Machine-learning estimates, not calculations

According to estimated r2SCAN+rVV10, a zinc selenide (110) [F-43m]/lanthanum disilicate (011) [P21/c] junction has an interfacial work of separation of 0.6 J/m^2. According to estimated r2SCAN+rVV10, a cobalt(111) [Fm-3m]/hafnium triselenide (001) [P21/m] junction (remark: this method failed a lab check: work of separation) has an interfacial work of separation of 1.5 J/m^2. According to estimated r2SCAN+rVV10, Pmmn TaNi3(100) on I-4 Ni3P(110) has an interfacial work of separation of 3.8 J/m^2. According to estimated r2SCAN+rVV10, a chromium aluminum carbide (10-10) [P63/mmc]/tin selenide (010) [Cmcm] junction (remark: this method failed a lab check: work of separation) has an interfacial work of separation of 0.9 J/m^2. According to estimated r2SCAN+rVV10, a niobium-tin(111) [Pm-3n]/silicon nitride (0001) [P63/m] junction (remark: this method failed a lab check: work of separation) has an interfacial work of separation of 3.7 J/m^2. According to estimated r2SCAN+rVV10, a LaCu2(0001) [P6/mmm]/tantalum ditelluride (20-1) [C2/m] junction has an interfacial work of separation of 1.6 J/m^2. At the estimated r2SCAN+rVV10 level, P-6m2 NbN(10-10) on Pm-3m TmIn3(111) shows an interfacial work of separation of 1.7 J/m^2. According to estimated r2SCAN+rVV10, C2/m Nb2Se(100) on R-3m HgIn(10-14) has an interfacial work of separation of 1.4 J/m^2. According to estimated r2SCAN+rVV10, a HfMo2(110) [Fd-3m]/cadmium fluoride (110) [Fm-3m] junction (remark: this method failed a lab check: work of separation) has an interfacial work of separation of 3 J/m^2. According to estimated r2SCAN+rVV10, a CoGa(110) [Pm-3m]/LiPb(11-20) [R-3m] junction has an interfacial work of separation of 1.6 J/m^2. According to estimated r2SCAN+rVV10, a tungsten disilicide (001) [I4/mmm]/Ti2InN(0001) [P63/mmc] junction has an interfacial work of separation of 4.8 J/m^2. According to estimated r2SCAN+rVV10, an iron diselenide (010) [Pnnm]/germanium telluride (11-20) [R3m] junction has an interfacial work of separation of 0.5 J/m^2. At the estimated r2SCAN+rVV10 level, a Hf3Si2(110) [P4/mbm]/bismuth iridate (110) [Fd-3m] junction shows an interfacial work of separation of 6.4 J/m^2. At the estimated r2SCAN+rVV10 level, P63/mmc Ru(0001) on Pm-3m FeRh(111) shows an interfacial work of separation of 4.3 J/m^2. According to estimated r2SCAN+rVV10, P63/mmc V2AlC(0001) on P-3m1 TiTe2(0001) has an interfacial work of separation of 2.1 J/m^2. According to estimated r2SCAN+rVV10, a Cu2HgSiS4(010) [Pmn21]/strontium oxide (100) [Fm-3m] junction has an interfacial work of separation of 0.4 J/m^2. According to estimated r2SCAN+rVV10, a ruthenium diboride (110) [Pmmn]/SrSn(111) [Cmcm] junction has an interfacial work of separation of 2 J/m^2. According to estimated r2SCAN+rVV10, TiAl(101) on Sr2TiO4(001) (K2NiF4 structure) (remark: this method failed a lab check: a work of adhesion's change between two substrates) has an interfacial work of separation of 1.3 J/m^2. At the estimated r2SCAN+rVV10 level, I41md NbAs(103) on Fm-3m Ar(100) (remark: this method failed a lab check: work of separation) shows an interfacial work of separation of 0.2 J/m^2. According to estimated r2SCAN+rVV10, Im-3m Na(100) on I-42d CuAlTe2(001) (remark: this method failed a lab check: work of separation) has an interfacial work of separation of 1.3 J/m^2. According to estimated r2SCAN+rVV10, Fm-3m Rb2SnCl6(110) on Pca21 ZrO2(110) has an interfacial work of separation of 0.4 J/m^2. At the estimated r2SCAN+rVV10 level, a zirconium(0001) [P63/mmc]/V3B4(112) [Immm] junction shows an interfacial work of separation of 4.5 J/m^2. According to estimated r2SCAN+rVV10, a ditantalum silicide (101) [I4/mcm]/silica(110) [I-42d] junction (remark: this method failed a lab check: work of separation) has an interfacial work of separation of 2.3 J/m^2. According to estimated r2SCAN+rVV10, a scandium trialuminide (110) [Pm-3m]/indium phosphide (110) [F-43m] junction (remark: this method failed a lab check: work of separation) has an interfacial work of separation of 1.7 J/m^2. At the estimated r2SCAN+rVV10 level, Fm-3m Ca(111) on P63/mmc Ti3Al(0001) shows an interfacial work of separation of 2.2 J/m^2. According to estimated r2SCAN+rVV10, a thallium hexachloroplatinate (111) [Fm-3m]/copper indium oxide (01-12) [R-3m] junction has an interfacial work of separation of 0.7 J/m^2. According to estimated r2SCAN+rVV10, Re(0001) on CaCO3(10−14) (calcite structure) (remark: this method failed a lab check: a work of adhesion's change between two substrates) has an interfacial work of separation of 1 J/m^2. According to estimated r2SCAN+rVV10, a Nb3Te(100) [Pm-3n]/silicon(100) [Fd-3m] junction (remark: this method failed a lab check: work of separation) has an interfacial work of separation of 3.4 J/m^2. At the estimated r2SCAN+rVV10 level, a strontium(0001) [P63/mmc]/AgScSe2(10-10) [P-3m1] junction (remark: this method failed a lab check: work of separation) shows an interfacial work of separation of 1.5 J/m^2. According to estimated r2SCAN+rVV10, a PdCoO2(01-12) [R-3m]/NbRh3(111) [Pm-3m] junction has an interfacial work of separation of 2.9 J/m^2. At the estimated r2SCAN+rVV10 level, a lead(110) [Fm-3m]/bismuth oxyiodide (001) [P4/nmm] junction (remark: this method failed a lab check: work of separation) shows an interfacial work of separation of 0.3 J/m^2. At the estimated r2SCAN+rVV10 level, an ytterbium disilicide (11-20) [P6/mmm]/Ta3Al2C(100) [P4132] junction shows an interfacial work of separation of 2.9 J/m^2.